README: all listed values are machine-learned estimates of what the stated method would give and should not be cited as calculations or measurements. Some random noise has been added.

The ML-estimated r²SCAN+rVV10 prediction for the interfacial work of separation (both surfaces relaxed, impurity retained by the one that binds it more strongly) of the Bi(0001)/WO₃(1̄01) (monoclinic tungsten trioxide type) junction incorporating S at a coverage of 1/2 ML (remark: this method failed a lab check: a work of adhesion's change between two substrates) is 0.26 J m-2.
ML-estimated r²SCAN predicts the interfacial dopant segregation energy for HfGe₂ on Ge(001) with the B_i defect at the interface (remark: an idealized interface) to be about -3.4 eV.
Applied to the manganese–manganese complex (MnGa–MnZn) in Ga1 In1 O4 Zn1 (P2/m, long-range-ordered alloy), ML-estimated HSE gives the binding energy Eb (neutral defects, > 0 is attractive) as 0.4 eV.
Next is one Al atom in place of a host Si atom at an interface site in the MoB/SiGe(001) stack (remark: an idealized interface), where ML-estimated r²SCAN puts the interfacial segregation energy at -1.32 eV.
The table lists the ML-estimated HSE pairing energy (> 0 is attractive) for neutral defects for the Te–Au complex (Te_O–Au_Al) in alpha-Al2O3 as 2.88 eV.
Modelling an interstitial Mn atom at the interface of Si(001) with an overlayer of amorphous Nb₂O₅ (remark: an idealized interface; a learned potential made the glass) with ML-estimated r²SCAN, one finds that the interfacial segregation energy (energy at the preferred interface site, taking the semiconductor interior as zero) is -0.25 eV.
For a pair made of cobalt at an interstitial site and a substitutional yttrium impurity at the silicon site in zinc-blende SiGe (F4̄3m, ordered alloy phase), we find the ML-estimated HSE E_bind for neutral defects (energy cost of separating the pair) to be 1.9 eV.
Applied to an extra Nb atom between lattice sites at the buried interface of MoSi₂-covered Ge(111) (remark: an idealized interface), ML-estimated r²SCAN gives the interface segregation energy (referenced to the dopant inside the semiconductor, negative if the best interface site attracts it) as -2.8 eV.
System: O replacing As adjacent to Sb replacing As in zinc-blende aluminium arsenide (F4̄3m); functional: ML-estimated HSE; Eb for neutral defects (positive if bound): 0.4 eV.
In the ML-estimated HSE description of an Ag–Cd defect pair (AgCa–CdCa) in fluorite calcium difluoride, the binding energy Eb for neutral defects (energy cost of separating the pair) is 0.74 eV.
We consider the Au-Ti pair (Au_i–Ti_i) in zinc blende ZnTe, for which the ML-estimated HSE binding energy for neutral pair from neutral constituents (positive = bound) is 1.65 eV.
The value we adopt for the ML-estimated r²SCAN minimum segregation energy (interface minus semiconductor interior, at the most favourable site) of the Cr₃Si/SiGe(110) heterointerface hosting P on a host lattice site (remark: an idealized interface) is -1.1 eV.
The ML-estimated r²SCAN number for the segregation energy (energy change on moving the dopant from inside the semiconductor to its most stable interface site) of an extra Au atom between lattice sites placed at the Ti₂N (relaxed from COD 1100031)-on-Si(001) interface (remark: an idealized interface) is -2.1 eV.
The ML-estimated HSE number for the binding energy (positive if they attract) (between neutral defects) of the Sr_Ga–Si_As center in CuAu-type In0.5Ga0.5As (ordered alloy structure) is 0.38 eV.
